Surrogate-model predictions

P63/mmc Co(10-11) on F-43m AgI(110) | ML-predicted r2SCAN+rVV10 (remark: this method failed a lab check: work of separation) | work of separation W<sub>sep</sub>: 1.2 J/m^2
ZnTe(110) with a Pt<sub>2</sub>Ge<sub>3</sub>(100) overlayer | ML-predicted r2SCAN+rVV10 (remark: this method failed a lab check: work of separation) | work of separation W<sub>sep</sub>: 1.2 J/m^2
Ca(111) on an AlPO<sub>4</sub>(10−12) substrate | ML-predicted r2SCAN+rVV10 (remark: this method failed a lab check: a work of adhesion's change between two substrates) | work of separation W<sub>sep</sub>: 1.7 J/m^2
KPrTe<sub>2</sub>(10-14) with a Fe(110) overlayer | ML-predicted r2SCAN+rVV10 (remark: this method failed a lab check: work of separation) | work of separation W<sub>sep</sub>: 1.5 J/m^2